monoclinic GeKLuS3 (P2_1/m, No. 11) by ML-r2SCAN+rVV10 shifted to the HSE06 gap -> direct absorption onset at α = 10 μm⁻¹ 2.49 eV
monoclinic O7P2Pb (P2_1, No. 4) by ML-r2SCAN+U shifted to the HSE06 gap -> direct absorption onset at α = 10 μm⁻¹ 4.55 eV
rhombohedral Au2GaO6Sc (R3, No. 146) by ML-r2SCAN+U shifted to the HSE06 gap -> direct absorption onset at α = 10 μm⁻¹ 3.31 eV
monoclinic Li3PaS6Sr2 (C2/m, No. 12) by ML-r2SCAN+rVV10 shifted to the HSE06 gap -> direct absorption onset at α = 10 μm⁻¹ 3.77 eV
Ba2FeMnClF7 (P21/m) by ML-r2SCAN+U shifted to the HSE06 gap -> direct absorption onset at α = 10 μm⁻¹ 6.67 eV
Li2Dy4Cu4Se9 (C2/m) by ML-r2SCAN shifted to the HSE06 gap -> direct absorption onset at α = 10 μm⁻¹ 2.91 eV
KCd2Te2Br3F10 (R3) by ML-r2SCAN shifted to the HSE06 gap+SOC -> direct absorption onset at α = 10 μm⁻¹ 4.45 eV
triclinic C9H9CuVO2Se (P-1, No. 2) by ML-r2SCAN+rVV10 shifted to the HSE06 gap -> direct absorption onset at α = 10 μm⁻¹ 3.42 eV
rhombohedral BaO4S (R-3m, No. 166) by ML-r2SCAN shifted to the HSE06 gap -> direct absorption onset at α = 10 μm⁻¹ 8.76 eV
monoclinic Cs2HgS4Sn (C2/c, No. 15) by ML-r2SCAN+rVV10 shifted to the HSE06 gap -> direct absorption onset at α = 10 μm⁻¹ 3.61 eV
monoclinic H19PbC15N7O8 (P2_1/c, No. 14) by ML-r2SCAN+rVV10 shifted to the HSE06 gap -> direct absorption onset at α = 10 μm⁻¹ 4.08 eV
monoclinic Au2Bi2K3Rb (Pm, No. 6) by ML-r2SCAN+rVV10 shifted to the HSE06 gap -> direct absorption onset at α = 10 μm⁻¹ 1.96 eV
monoclinic ordered Hf0.5Ti0.5Se2 (P2/c, No. 13) by ML-r2SCAN shifted to the HSE06 gap -> direct absorption onset at α = 10 μm⁻¹ 1.43 eV
Ra2Mn(AsO4)2 (P-1) by ML-r2SCAN+U shifted to the HSE06 gap -> direct absorption onset at α = 10 μm⁻¹ 6.21 eV
hexagonal GaNiSc3Se7 (P6_3, No. 173) by ML-r2SCAN shifted to the HSE06 gap -> direct absorption onset at α = 10 μm⁻¹ 2.44 eV
monoclinic FH5N4O2 (P2_1/c, No. 14) by ML-r2SCAN+rVV10 shifted to the HSE06 gap -> direct absorption onset at α = 10 μm⁻¹ 6.10 eV